Machine-learning estimates, not calculations

compound, functional, work of separation [J/m²]
Im-3m V(110) on P21/m NbSe3(10-1), estimated r²SCAN+rVV10, 2.42
Fm-3m Cu(100) on I4/m Ti5Se4(110), estimated r²SCAN+rVV10, 1.54